A fitted model's guesses for possibly hypothetical materials (not calculations).

K3TlLa2O6 [C2/m] by ML-r²SCAN -> electron effective mass 0.6 m_0
CdS0.4375Se0.5625/Cd0.3125Mg0.6875Te on CdTe(001) by ML-HSE06+SOC (remark: this method failed a lab check) -> electron barrier from CdS0.4375Se0.5625 into Cd0.3125Mg0.6875Te 1.3 eV